Machine-learning estimates, not calculations

| Formula | Space group | System | Method | Remark | Result |
|---|---|---|---|---|---|
| α-quartz SiO2 | P3221 | vacancy on the O site beside Br at an O site | surrogate HSE06 | - | binding energy (positive if they attract) (Br_O(0) + v_O(0) → Br_O–v_O(0)) 1.11 eV |
| cubic ZnS | - | P_Zn substitution next to a fluorine atom at an interstitial site | ML-HSE06 | - | binding energy (positive if they attract) (Fermi level at the valence band's top) 0.21 eV |
| monoclinic HfO2 | P21/c | nearest-neighbour configuration of the Mn interstitial and the Mg_Hf substitutional defect | ML-HSE06 | shallow levels aren't counted | -2/-3 thermodynamic level (from VBM) 5.05 eV |
| ZnSe | - | Cr_int, q = +2, zinc-blende | ML-r2SCAN | - | migration barrier 0.7 eV |
| WS2 | P63/mmc | Pd migration by the interstitial mechanism, bulk 2H, charge +1 | ML-r2SCAN | - | kinetic barrier to long-range diffusion 0.76 eV |
| bixbyite In2O3 | - | La_In substitutional defect as a nearest neighbour of the In vacancy | surrogate HSE06 | shallow levels aren't counted | transition level above valence band (0/-3) 2.21 eV |
| 4H-SiC | - | P atom occupying a C site paired with Zn in place of one Si atom | ML-HSE06 | shallow levels aren't counted | transition level below conduction band (+1/0) 3.05 eV |
| ZrSiO4 | I41/amd | Ti at a site normally held by Zr as a nearest neighbour of Al on the Zr sublattice | ML-estimated HSE06 | shallow levels aren't counted | position of the +1/0 level above the VBM 0.37 eV |
| wurtzite GaN | P63mc | Be at a Ga site next to a N atom at an interstitial site | ML-estimated HSE06 | - | association energy for Be_Ga(0) + N_i(+1) → Be_Ga–N_i(+1) 2.21 eV |
| Y2O3 | - | 0 state of interstitially diffusing Cu, bixbyite | ML-HSE06 | - | rate-limiting migration barrier 0.69 eV |
| zinc-blende GaP | - | Be on the Ga sublattice with Ti substituting for Ga as its nearest neighbour | ML-estimated HSE06 | shallow levels aren't counted | (0/-1) level measured from the valence band maximum 1.31 eV |
| β-Si3N4 | - | Re_Si-Si_N complex | ML-HSE06 | - | binding energy (positive if they attract) (Re_Si(-2) + Si_N(-1) → Re_Si–Si_N(-3)) 1.08 eV |
| cubic GaSb | - | nearest-neighbour pair of an extra F atom between lattice sites and an empty Ga lattice site | ML-predicted HSE06 | - | pair binding energy at total charge 0 1.03 eV |
| zinc-blende GaAs | - | first-neighbour pair formed by a single O interstitial and one Ba atom in place of a host Ga atom | ML-HSE06 | - | association energy for Ba_Ga(0) + O_i(0) → Ba_Ga–O_i(0) 0.45 eV |
| BN | F-43m | Fe on B's site next to Mn on B's site | ML-predicted HSE06 | shallow levels aren't counted | thermodynamic +2/+1 level above the valence band 0.44 eV |
| tetragonal SrTiO3 | I4/mcm | Ba on Sr's site next to Ge on Sr's site | ML-estimated HSE06 | - | complex binding energy with E_F at the conduction band's bottom -0.06 eV |